Values estimated by a neural network for known or invented materials (not first-principles results)

Q: What does ML-r2SCAN+rVV10 give for a-La-Ta-O (cation ratio La:Ta = 55:45) (remark: a learned potential made the glass)?
A: The density (d) is 7.2 g/cm3.

Task: estimate the ML-DFT (r2SCAN) result for Ni₃Pt₃Te₈ (space group R3̄m).
Answer: predicted band-gap energy 0.0 eV

Q: What does ML-r2SCAN+rVV10 give for MgHgTe₂ (112̄0) (space group R3m)?
A: The ionization potential is 5.5 eV.

Q: What does ML-DFT (r2SCAN) give for Al₂BiSb (space group I4̄2d)?
A: The predicted band-gap energy is 1.1 eV.

Task: estimate the ML-DFT (r2SCAN) result for Tb₅Zn₄Sn (111) (space group P4/mmm).
Answer: specific surface energy 1.2 J/m^2

Q: What does ML-hybrid DFT (HSE06) give for Th₂Ti₆CuN₂ (space group P4₂/mmc)?
A: The predicted band-gap energy is 0.0 eV.

Q: What does ML-r2SCAN+rVV10 give for In₂Se₈S₃ (space group Amm2)?
A: The effective mass of holes is 1.4 m₀.

Task: estimate the ML-DFT (r2SCAN) result for Sn₃Si₁₃ (space group P1).
Answer: high-frequency relative permittivity 13

Task: estimate the ML-r2SCAN+rVV10 with HSE06 band edges result for P63/mmc WB2(0001) on I4/mmm Sm2O2Te(101) (remark: this method failed a lab check; 4f levels left out).
Answer: Schottky barrier Φn 0.6 eV

Q: What does ML-DFT (r2SCAN) give for a-La-Y-Si-O (cation ratio La:Y:Si = 56:29:15) (remark: a learned potential made the glass)?
A: The energy of formation per atom is -3.5 eV/atom.

Task: estimate the ML-PBEsol+U result for Y₃BiOs₄S₇O₇ (space group R3̄m) (remark: without LO-TO splitting).
Answer: highest Γ-point phonon frequency 659 cm-1

Task: estimate the ML-r2SCAN+rVV10 result for InAl4As5 (space group I-4) (temperature: 300).
Answer: isotropic average of the lattice thermal conductivity tensor at room temperature without isotopic disorder (phonon Boltzmann equation, r2SCAN meta-GGA) 26 W/(m K)

Task: estimate the ML-DFT (r2SCAN) result for Zr10Nb2In5W3 (space group P2).
Answer: plasma energy 2.3 eV

Q: What does ML-r2SCAN+rVV10 with HSE06 band edges give for Fm-3m GeTe(100) on R-3m CaCN2(01-12)?
A: The valence-band offset (GeTe minus CaCN₂) is 2.0 eV.

Q: What does ML-DFT (r2SCAN) give for Si₄Al (001) (space group I4/mmm)?
A: The specific surface energy is 1.0 J/m^2.

Q: What does ML-r2SCAN+rVV10 give for B₁₁H₁₅ClN₄ (space group P2₁)?
A: The effective mass of holes is 14 m₀.